Estimates, from a fitted model

For each compound: ML-estimated static relative permittivity; ML-estimated nanoindentation hardness [HV]; ML-estimated thermal conductivity κ [W/m·K]; ML-estimated energy gap [eV]
R-3m Sr3EuP3O12 10 695 3.07 3.0
Pm-3m Ba0.96Ca0.04ZrO3 50 900 5.9 4.9
AgEuPdO4 14 531 2.44 1.3
Ca4ScIn3O10 16 712 2.47 4.3
GaScO3 15 1200 11.5 4.9
Al3GeSe10Sm3 15 360 0.65 1.9
Yb6Cr2FeSe13 17 300 1.08 0.9
R3c NaPrTi2O6 100 800 2.14 3.4
LiAl(WO4)2 14 800 2.80 4.1
LaYb3S6 17 290 1.20 1.8
Al8GeC2O10 7.3 1300 9.0 4.8
calcium selenite (CaSeO3) 9 320 2.17 4.9
IrSe1.9S0.1 19 505 4.57 0.8
P212121 CsTaO2(TeO3) 26 420 1.13 3.8
I4/mmm Sr3In2Cl2O5 16 350 2.55 3.7
KRbP2O6 5.9 210 1.37 7.2
I41/a LiMoWBiO8 26 400 1.56 3.1
phosphorus trifluoride (PF3) 5.1 100 1.72 7.7
CsLi2AsO4 7.3 270 1.70 5.5
Ca4MgSc2PbO7 19 769 10.5 3.0
PbSiTeO6 20 642 3.60 4.0
Ge0.3Sn0.7O2 13 1300 36.7 3.9
Hf2MnO5 14 800 4.61 4.0
Ba4FeCo4Si4O18 10 678 2.33 3.0